Surrogate-model predictions

At the estimated r²SCAN level, interstitial palladium diffusion in hafnium oxide HfO2 (space group Pca2_1) (polar orthorhombic, q=0) shows a migration barrier of 1.16 eV.
According to surrogate HSE06, the Ni(i)–F(O) pair in monoclinic Ga2O3 has a binding energy (positive if they attract) (between neutral defects) of 0.21 eV.
According to ML-HSE06, the Cu(i)–Mn(Zr) pair in monoclinic ZrO2 (remark: shallow levels aren't counted) has a transition level above valence band (0/-1) of 3.05 eV.
According to ML-HSE06, the Mn(i)–Fe(i) pair in diamond cubic Si (remark: shallow levels aren't counted) has a transition level above valence band (+2/+1) of 0.34 eV.
At the ML-HSE06 level, a vanadium interstitial defect neighboring a hydrogen interstitial defect in HfSiO4 (space group I4_1/amd) (remark: shallow levels aren't counted) shows a transition level above valence band (-1/-2) of 6.35 eV.
At the surrogate HSE06 level, the Lu(Al)–Ga(Al) pair in alpha-Al2O3 (space group R-3c) (remark: shallow levels aren't counted) shows a transition level above valence band (0/-2) of 7.25 eV.
According to ML-r²SCAN, Sr migration by the vacancy mechanism in MgO (space group Fm-3m) (rock-salt, on Mg's site, paired with a vacancy of Mg, charge -2) has a migration barrier of 2.58 eV.
At the ML-HSE06 level, the Li(i)–Fe(Cd) pair in cubic CdTe shows a binding energy (positive if they attract) (Fe_Cd(0) + Li_i(+1) → Fe_Cd–Li_i(+1)) of 0.11 eV.
According to estimated HSE06, Ta migration by the interstitial mechanism in ZnTe (space group F-43m) (zinc-blende, charge +5) has a migration barrier of 1.88 eV.
According to ML-predicted HSE06, the Zn(Ga)–Sr(Ga) pair in zinc-blende GaAs has a binding energy (positive if they attract) (Sr_Ga(0) + Zn_Ga(-1) → Sr_Ga–Zn_Ga(-1)) of 0.17 eV.
At the surrogate HSE06 level, the Ge(Y)–Cl(O) pair in cubic Y2O3 (space group Ia-3) shows a binding energy (positive if they attract) (Cl_O(0) + Ge_Y(-3) → Cl_O–Ge_Y(-3)) of 1.66 eV.
At the estimated r²SCAN level, interstitial silicon diffusion in lithium tantalum oxide LiTaO3 (space group R3c) (rhombohedral, q=+4) shows a migration barrier of 2.39 eV.
According to surrogate HSE06, the N(i)–Ca(Ti) pair in tetragonal SrTiO3 has a binding energy (positive if they attract) (between neutral defects) of 2.18 eV.
According to ML-predicted HSE06, the Te(O)–Ga(Si) pair in alpha-quartz SiO2 (space group P3_221) has a binding energy (positive if they attract) (Ga_Si(-1) + Te_O(+1) → Ga_Si–Te_O(0)) of 2.31 eV.
At the surrogate HSE06 level, interstitial tantalum diffusion in aluminum arsenide AlAs (space group F-43m) (zinc-blende, q=+2) shows a migration barrier of 1.94 eV.
At the surrogate HSE06 level, the Cu(i)–C(O) pair in A-type La2O3 shows a binding energy (positive if they attract) (Fermi level at mid-gap) of 0.16 eV.
According to ML-HSE06, the Si(As)–Sc(In) pair in CuAu-type InGaAs2 (ordered mixed crystal) (remark: shallow levels aren't counted) has a transition level above valence band (0/-1) of 0.06 eV.
At the ML-r²SCAN level, interstitial carbon diffusion in yttrium aluminum oxide Y3Al5O12 (space group Ia-3d) (garnet, q=+4) shows a migration barrier of 1.43 eV.
At the surrogate HSE06 level, Te on Ge's site next to Zn on Ge's site in diamond-cubic Ge (space group Fd-3m) shows a binding energy (positive if they attract) (between neutral defects) of 2.95 eV.
At the ML-predicted r²SCAN level, interstitial nitrogen diffusion in yttrium fluoride YF3 (space group Pnma) (orthorhombic, q=+1) shows a migration barrier of 1 eV.
At the ML-predicted HSE06 level, the H(i)–F(i) pair in wurtzite ZnO (space group P6_3mc) shows a binding energy (positive if they attract) (between neutral defects) of 3.02 eV.
According to ML-predicted r²SCAN, interstitial copper diffusion in Si2N2O (space group Cmc2_1) (orthorhombic, q=-1) has a migration barrier of 0.42 eV.
According to ML-HSE06, Nb on B's site next to P on N's site in BN (space group F-43m) (remark: shallow levels aren't counted) has a transition level below conduction band (+2/+1) of 3.05 eV.
According to ML-predicted HSE06, the Se(P)–Li(In) pair in zinc-blende InP (remark: shallow levels aren't counted) has a transition level above valence band (0/-1) of 0.1 eV.